ML-r2SCAN+rVV10 with HSE06 band edges predicts that a HoAs(100) [Fm$\bar{3}$m] contact to Li$_{2}$PdO$_{2}$(001) [Immm] (remark: this method failed a lab check; 4f levels left out) has an electron barrier of 0.98 eV.
ML-r2SCAN gives Nb$_{3}$Ga on a ZnTe(001) substrate an interface energy of 0.76 J/m².